Estimated by a model fitted to DFT

Within ML-r2SCAN+rVV10, a Pd(110) (Fm-3m)/Mg2Si(110) (Fm-3m) junction (remark: this method failed a lab check: work of separation) is found to have a work of separation of 3.68 J/m2.

a Fe4N(110) (Pm-3m)/ScGe2(010) (Cmcm) junction was studied in ML-r2SCAN+rVV10, where its work of separation equals 3.54 J/m2.

Within ML-r2SCAN+rVV10, a Fe(111) (Im-3m)/Th3N4(01-15) (R-3m) junction (remark: this method failed a lab check: work of separation) is found to have a work of separation of 2.49 J/m2.

Pbam Ru5Si3(100) on Cmcm SrSn(001) was studied in ML-r2SCAN+rVV10, where its work of separation equals 2.27 J/m2.

Within ML-r2SCAN+rVV10, a Zr3Te(100) (I-4)/ScGe2(010) (Cmcm) junction is found to have a work of separation of 2.86 J/m2.

an InGaP2(112) (P-4m2) [zincblende (110)]/ScAuSn(110) (F-43m) junction was studied in ML-r2SCAN+rVV10, where its work of separation equals 1.52 J/m2.

a Zr(10-10) (P6_3/mmc)/AuSn4(110) (Ccce) junction was studied in ML-r2SCAN+rVV10, where its work of separation equals 2.84 J/m2.

Within ML-r2SCAN+rVV10, a LiGa(100) (Fd-3m)/MoB(001) (I4_1/amd) junction is found to have a work of separation of 2.51 J/m2.